formula & theory & unrelaxed work of separation [J/m²] \\
\hline
1L antimonene/Ru(10$\bar{1}$0) & ML-r2SCAN+rVV10 & 3.6 \\
1L GaS/Mg(0001) & ML-r2SCAN+rVV10 & 0.2 \\
monolayer MoSi2N4 on Td-WTe2 & ML-r2SCAN+rVV10 & 0.3 \\
1L MoSi$_{2}$N$_{4}$/PdTe$_{2}$ & ML-r2SCAN+rVV10 & 0.3 \\